At the ML model of an optimally tuned hybrid with spin-orbit coupling level, Na2Cr2TiS6 (C2/m, No. 12) shows a predicted E_gap of 2.01 eV.

According to ML-hybrid DFT (HSE06), Tl2HgGeSe4 (I-42m) has a predicted E_gap of 1.07 eV.

According to ML-hybrid DFT (HSE06), NaLiTi2O4 (Cm, No. 8) has a predicted E_gap of 1.50 eV.

According to ML-hybrid DFT (HSE06), GaAl2PtO5N (Cm, No. 8) has a predicted E_gap of 3.21 eV.

According to ML-hybrid DFT (HSE06), HgCd2Se2Te (Cmc2_1, No. 36) has a predicted E_gap of 0.98 eV.

At the ML-DD-r2SCANH with spin-orbit coupling level, CaZnTeO5 (P2_1, No. 4) shows a predicted E_gap of 4.97 eV.

At the ML-hybrid DFT (HSE06) level, LaZn3As3 (Ama2) shows a predicted E_gap of 0.74 eV.

At the ML-hybrid DFT (HSE06) level, Sr2Dy2YAuTe3Se3 (Cc, No. 9) (remark: 4f levels left out) shows a predicted E_gap of 1.59 eV.

According to ML-HSE06+D3, Cs2Ag (P63/mmc) has a predicted E_gap of 0.00 eV.

According to ML-hybrid DFT (HSE06), Y12Ni5Ga (Fm-3m, No. 225) has a predicted E_gap of 0.00 eV.

According to ML-PBE0, YTcO5 (I-4) has a predicted E_gap of 3.99 eV.

According to ML-hybrid DFT (HSE06), RbCuCaTaS2 (Cmcm, No. 63) has a predicted E_gap of 0.00 eV.